Estimates, from a fitted model

# ML-estimated bandgap [eV]; ML-estimated melting point T_m [kelvins]; ML-estimated Vickers hardness [GPa]
arsenic nitride (AsN) (R3m) = 2.1 864 5.0
Cs$_{3}$Rb$_{4}$BiPt$_{2}$Cl$_{18}$ = 2.0 746 0.8
ReHg$_{0.8}$Mg$_{0.2}$Se$_{3}$ = 0.62 1179 2.1
H$_{3}$SiSnO$_{4}$F$_{3}$ = 5.5 732 2.8
Li$_{0.8}$Zn$_{0.08}$Ge$_{1.92}$Ga$_{0.2}$N$_{3}$ = 3.6 1612 14
CaH$_{6}$N$_{2}$Cl$_{2}$ = 6.2 652 1.0
InP$_{0.97}$Sb$_{0.03}$ = 1.3 1254 4.8
RbBa$_{4}$Sb$_{3}$As$_{2}$O$_{14}$ = 3.5 1256 3.3
V$_{1.22}$P$_{0.78}$O$_{5}$ = 2.5 908 7.2
ScNa(MoO4)2 = 3.9 1341 4.3
Pr$_{2}$Br$_{5}$ = 1.4 998 1.1
P2$_{1}$/c TlB$_{0.95}$Pr$_{0.05}$S$_{3}$ = 2.3 772 1.3
RbLa$_{5}$S$_{8}$ = 2.7 1888 3.0
TlHoSe1.96Te0.04 = 1.4 1555 1.5
CsFe(SeO$_{3}$)$_{2}$ = 2.7 946 2.9
CsCdI$_{1.8}$Br$_{1.2}$ = 3.4 733 0.59
P2$_{1}$ Co(SnP)$_{3}$ = 0.50 1033 4.6
K$_{0.05}$Rb$_{0.95}$Cl = 8.2 947 0.12
Ga$_{0.917}$In$_{0.083}$As$_{0.18}$Sb$_{0.82}$ = 0.62 975 4.2
V$_{0.04}$Fe$_{0.96}$Sb$_{2}$O$_{4}$ = 1.9 1082 2.6
P212121 K2MgGe2.9Si0.1Se8 = 2.2 830 2.0
Ba$_{1.1}$Eu$_{0.001}$ClI$_{0.899}$ = 5.6 1116 0.72
Zn0.6Mn0.4Ga2Se4 = 2.4 1281 3.0
Ca$_{0.92}$Al$_{0.1}$Ga$_{1.9}$O$_{4}$ = 4.9 1740 6.6
F$\bar{4}$3m Cu$_{6}$Te$_{5}$PCl = 1.2 1008 2.0
K$_{3}$MoClO$_{4}$ = 4.6 1041 1.3
LiDySe$_{2}$ = 2.7 1693 2.0
SrNi$_{2}$O$_{4}$ = 0.73 1612 8.0
CsSb$_{0.7}$Lu$_{6.3}$S$_{11}$ = 1.9 1762 3.6
P$\bar{1}$ Na$_{4}$W$_{0.99}$Te$_{0.01}$O$_{5}$ = 3.7 1335 3.2
La$_{4}$Nb$_{2}$Si$_{3}$S$_{6}$O$_{11}$ = 2.8 1659 5.6
I41md Gd0.8In0.2AgSe2 = 1.5 1352 1.5